{"compound": "Eu1 H3 I3 Pb1 Se1 Sr1", "space_group": "No. 51", "system": "H-on-Pb antisite", "method": "ML-r2SCAN+rVV10 with HSE06 band edges", "remark": "further charges may be stable", "transition level above valence band (0/-1) [eV]": 0.9}
{"compound": "thoreaulite (SnTa2O6)", "system": "Ta vacancy", "method": "ML-r2SCAN+rVV10 with HSE06 band edges", "remark": "further charges may be stable", "transition level above valence band (0/-1) [eV]": 0.7}